ML-r2SCAN+U predicts that tetragonal La7Mo3Ni2O19 (P4/m) has a 44 component of the elastic stiffness tensor in Voigt notation of 62 GPa. ML-r²SCAN predicts that orthorhombic Be18Ge2Mn3Si6 (Fmm2) has a 44 component of the elastic stiffness tensor in Voigt notation of 98 GPa. ML-r2SCAN+rVV10 gives triclinic C6H12N6O10Cd (P-1) a 44 component of the elastic stiffness tensor in Voigt notation of 12 GPa. ML-r2SCAN+rVV10 gives Dy5Po3Te2As5 (P-3) a 44 component of the elastic stiffness tensor in Voigt notation of 32 GPa.